Estimated by a model fitted to DFT

film of R-3m AgInO<sub>2</sub>(11-20) on Pm-3m PbTiO<sub>3</sub>(110)
functional: ML-predicted r²SCAN+rVV10
work of separation: 1.26 J/m²

I4/mmm ZrAl3(101) on Cmcm TiSi2(010)
functional: ML-predicted r²SCAN+rVV10
work of separation: 2.86 J/m²

film of P6<sub>3</sub>/mmc BaAgSb(0001) on P-3m1 MgCl<sub>2</sub>(0001)
functional: ML-predicted r²SCAN+rVV10
work of separation: 0.26 J/m²

film of P2<sub>1</sub>/c Co<sub>2</sub>Al<sub>9</sub>(001) on Pm-3m TiIr<sub>3</sub>(100)
functional: ML-predicted r²SCAN+rVV10
work of separation: 7 J/m²

film of R-3m PdCoO<sub>2</sub>(01-12) on Pm-3n Cr<sub>3</sub>Si(111)
functional: ML-predicted r²SCAN+rVV10
work of separation: 3.6 J/m²

film of Pm-3m Fe<sub>4</sub>N(100) on I4<sub>1</sub>md NbAs(001)
functional: ML-predicted r²SCAN+rVV10
work of separation: 4.57 J/m²

Re(0001) on B-ended MgB2(10−14) (aluminium diboride structure)
functional: ML-predicted r²SCAN+rVV10
remark: this method has passed no lab check, and failed one on pairs that react
work of separation: 3.36 J/m²

I-42d SiO2(110) on P42/mmc PtS(101)
functional: ML-predicted r²SCAN+rVV10
work of separation: 1.47 J/m²